Output of a DFT surrogate.

When Sn2AlPdSr (#119) is calculated with ML-r2SCAN meta-GGA, the ε2^inter(1.5 eV) is 19.3.

We ran ML-r2SCAN meta-GGA on Zr8Si2Ga (#137) and found that its volume per atom is 20.6 Å3/atom.

We ran ML-HSE06 hybrid DFT on Si2Se (#59) and found that its bandgap calculated with spin–orbit coupling (SOC) is 0.22 eV.

When ZrAl6W (#65) is calculated with ML-r2SCAN meta-GGA, the elastic constant C44 is 100.4 GPa.

When Ca4Y2Ga3Cu3 (P42nm) is calculated with ML-r2SCAN meta-GGA, the opaque-surface solar absorptance α_sol is 40.4 %.

We ran ML-r2SCAN meta-GGA on Sc3CuPd12 (P4/mmm) and found that its spectral width of the indefinite-permittivity range is 0.000 eV.

We ran ML-r2SCAN meta-GGA on TiGa2Y5 (#140) and found that its cohesive energy of the solid is 4.21 eV atom⁻¹.

When Y3ErMn2Ga2Pd3 (Cmcm) is calculated with ML-r2SCAN meta-GGA (remark: 4f moments left out), the volume dependence of the magnetic moment, ∂ln m/∂ln V is 0.48.